Surrogate-model predictions

K(110)/Al-ended 211 MAX-structured Nb$_2$AlC(0001) interface by ML-r²SCAN+rVV10 (remark: this method has passed no lab check, and failed one on pairs that react) → work of separation 0.93 J/m²